Task: estimate the ML-r²SCAN+rVV10 with HSE06 band edges result for I41/amd ZrSiO4(110) on Fd-3m Si(100).
Answer: valence offset (film less substrate) -4.60 eV

Q: What does ML-r²SCAN+rVV10 give for a two-layer TaTe slab (remark: this method failed a lab check)?
A: The work of separation is 0.419 J/m².

Q: What does ML-r²SCAN give for a dilute W impurity in face-centered cubic palladium?
A: The heat of solution from its element is -0.84 eV.

Task: estimate the ML model of a dielectric-dependent hybrid + SOC result for SrSnO3/NaTaO3 on KNbO3(001) (remark: this method failed a lab check).
Answer: hole barrier from the first layer into the second -0.48 eV

Task: estimate the ML-r²SCAN result for paired Ga-on-Pd and Pd-on-Ga antisites in GaPdSc₃ (space group Cmcm) (charge: 0).
Answer: energy to exchange two nearby atoms 0.09 eV

Task: estimate the ML-r²SCAN with HSE06 band edges result for the interface between iron and aluminum nitride (10-10) (remark: this method failed a lab check).
Answer: electron barrier 2.84 eV

Q: What does ML-r²SCAN give for NiRhGa (space group P-3m1)?
A: The formation energy is -0.44 eV/atom.

Task: estimate the ML-r²SCAN result for Cu₂Lu₂OZr₂ (space group I4/mmm).
Answer: shear modulus 51 GPa

Q: What does ML-r²SCAN give for Al₄Ge₄La₃ (space group Immm)?
A: The shear modulus is 36.1 GPa.

Task: estimate the ML-r²SCAN result for Fe₂Sn₇Te₂ (space group Imm2).
Answer: shear modulus 24.6 GPa

Task: estimate the ML-r²SCAN result for Ru₃W (space group Pmmn) (remark: without LO-TO splitting).
Answer: highest zone-center phonon frequency 231 cm-1

Task: estimate the ML-r²SCAN+rVV10 result for the S₃Tl (310) surface (space group Im-3m).
Answer: surface energy 0.25 J/m2

Task: estimate the ML-r²SCAN+rVV10 result for cubic zinc sulfide (110) with a potassium magnesium fluoride (100) overlayer (remark: this method failed a lab check).
Answer: work of separation 0.36 J/m²

Q: What does ML-r²SCAN+rVV10 give for LiRb₂Te₄V (space group Fddd)?
A: The mean electron effective mass is 1.69 m_e.

Q: What does ML-r²SCAN+rVV10 with HSE06 band edges give for Hᵢ in BaSe₂ (barium diselenide) (space group C2/c) (at the defect's most favorable μ limit) (remark: further charges may be stable)?
A: The formation energy with Fermi level in mid gap is 1.37 eV.

Task: estimate the ML-r²SCAN+rVV10 result for a-W₂₅.₇Si₄.₉O₃₄.₇N₃₄.₇ (remark: a learned potential made the glass).
Answer: density 7.58 g/cm³

Task: estimate the ML-r²SCAN result for Ga₂Hf₂N (space group Pmmn).
Answer: formation energy -0.97 eV/atom

Q: What does ML-r²SCAN give for CdCo10O16 (space group R3m)?
A: The mean lattice thermal conductivity with one isotope of each element at 300 K by the Boltzmann equation in r2SCAN is 19.7 W/(m K).

Q: What does ML-HSE give for Sb_Sn in O₈SnZr₃ (space group I-42m) (remark: further charges may be stable)?
A: The transition level above valence band (+1/0) is 4.11 eV.

Task: estimate the ML-r²SCAN result for the In₈RhSc₂ (101) surface (space group P4/mmm).
Answer: surface energy 0.86 J/m2

Q: What does ML-HSE06+D3 give for Cu₂Hf₃Rb₂S₆Se₂ (space group P2₁)?
A: The formation energy is -1.46 eV/atom.

Task: estimate the ML-r²SCAN result for the Cr₆Lu₃N₂Ta₉ (122) surface (space group Amm2).
Answer: work function 3.77 eV

Q: What does ML-HSE give for Al₃BN₈W₂ (space group C2)?
A: The estimated band gap is 2.56 eV.

Q: What does ML-r²SCAN give for V_Ge[0] in GeNbO₅Sb (space group P1) (Ge-rich limit)?
A: The formation energy is 1.22 eV.

Q: What does ML-r²SCAN+rVV10 with HSE06 band edges give for a Mg₃P₂O₈(011)/BST50(110) [perovskite (100)] heterostructure?
A: The valence offset (film less substrate) is -1.23 eV.

Task: estimate the ML model of a dielectric-dependent hybrid + SOC result for a potassium tantalate/K₀.₅Ag₀.₅SbO₃ heterostructure grown on PbSnO₃(001) (remark: this method failed a lab check).
Answer: electron barrier from the first layer into the second -2.09 eV

Task: estimate the ML-r²SCAN result for As₄Hf₃Ni₇ (space group C2/m).
Answer: bulk modulus 183 GPa

Task: estimate the ML-r²SCAN result for a-Ta-Zr-La-O (cation ratio Ta:Zr:La = 42:37:21) (remark: a learned potential made the glass).
Answer: static dielectric constant 21.9

Task: estimate the ML-r²SCAN result for the Ge₂Mo₇Sn₁₄V (10-11) surface (space group P6₃mc).
Answer: surface energy 1.01 J/m2

Task: estimate the ML-r²SCAN result for the (0001) surface of Sc4GaC3 (space group P63/mmc).
Answer: adsorption energy of O by r2SCAN -3.39 eV

Task: estimate the ML-r²SCAN result for Ho₂Ge₂O₇ (holmium pyrogermanate) (space group P4₂/mnm).
Answer: mean electron effective mass 0.41 m_e

Q: What does ML-r²SCAN give for La₃O₁₂Sb₅ (space group I-43m)?
A: The shear modulus is 36.7 GPa.